Machine-learning estimates, not calculations

| formula | method | remark | work of separation [J/m²] |
|---|---|---|---|
| Pd2Si(11-21)/CuAlTe2(110) | ML-r2SCAN+rVV10 | this method failed a lab check: work of separation | 1.12 |
| ZrW2(110)/SrPd2(110) | ML-r2SCAN+rVV10 | - | 3.98 |
| Pa(101)/CsAgO(101) | ML-r2SCAN+rVV10 | this method failed a lab check: work of separation | 2.84 |
| Pr(0001)/Ti2AlC(0001) | ML-r2SCAN+rVV10 | - | 2.71 |
| HfIr3(100)/GaP(100) | ML-r2SCAN+rVV10 | this method failed a lab check: work of separation | 4.38 |
| CoSi(100)/NaCl(100) | ML-r2SCAN+rVV10 | this method failed a lab check: work of separation | 0.38 |
| AlAs(110)/SiGe(110) | ML-r2SCAN+rVV10 | - | 2.41 |
| Ca(001) deposited on Nb2O5(100) (B-type pentoxide structure) | ML-r2SCAN+rVV10 | this method failed a lab check: a work of adhesion's change between two substrates | 2.65 |
| cubic SrZrO3(100)/HfO2(010) [Pbca] | ML-r2SCAN+rVV10 | - | 1.94 |
| Sb2Te2Se(0001)/KNdS2(0001) | ML-r2SCAN+rVV10 | - | 0.28 |
| P4/nmm ZrSiS(001) on I4/mcm Mo5Si3(100) | ML-r2SCAN+rVV10 | - | 2.08 |
| Pm-3m Pd3Sn(100) on Fd-3m LiZn(100) | ML-r2SCAN+rVV10 | - | 3.12 |
| TbTe(100)/Pd16S7(110) | ML-r2SCAN+rVV10 | - | 2.16 |
| I4/mmm TaNi2(112) on Pnma Cd2GeAs4(001) | ML-r2SCAN+rVV10 | this method failed a lab check: work of separation | 2.52 |
| Pt2Te3(0001)/CuAu(001) | ML-r2SCAN+rVV10 | - | 1.59 |
| TaSi2(10-11)/HfTe2(0001) | ML-r2SCAN+rVV10 | - | 0.68 |